Surrogate-model predictions

ML-r2SCAN run on SiC in F-43m, Y_Si bound to a nearest-neighbour Si vacancy carrying total charge +3, 3C finished: energy barrier for diffusion (excluding formation) = 5.23 eV